Estimates, from a fitted model

Columns: ML-estimated characteristic Debye temperature [K]; ML-estimated compression modulus [GPa]; ML-estimated formation enthalpy [eV/atom]; ML-estimated thermal conductivity [W m⁻¹ K⁻¹]; ML-estimated thermal expansion coefficient [10⁻⁶/K]
MgNi3N (Pm-3m), 345, 160, -0.29, 16.1, 12.0
Nb20.25Ta0.15Ru5.7Ge3.9 (P4_2/mnm), 412, 220, -0.34, 13.7, 7.5
NdGeO, 313, 90, -2.34, 4.91, 12.1
YIn12Os4, 248, 100, -0.15, 7.0, 11.8
VSiO3, 680, 150, -2.80, 7.4, 9.2
K7NbCdSiAs6, 193, 24, -0.58, 0.84, 26.4
LiHgNbO4, 296, 100, -2.09, 1.51, 12.6
Sc4Si6Pd7 (Im-3m), 372, 150, -0.98, 10.3, 12.3
Ag0.17Cu0.83, 305, 130, 0.02, 288, 16.3
SrNiSb, 237, 58, -0.73, 18.8, 16.2
Ca2Zn0.03Cu0.97O3, 522, 120, -2.47, 3.59, 13.7
Dy0.15Gd0.85, 174, 37, -0.08, 6.7, 11.0
ClPd2Tl, 147, 61, -0.57, 20.9, 18.9
La3V, 150, 32, 0.04, 4.24, 9.5
SrNiGe2 (Cmcm), 310, 75, -0.55, 20.0, 15.4
Ti4Co2Sb, 369, 140, -0.49, 6.0, 10.6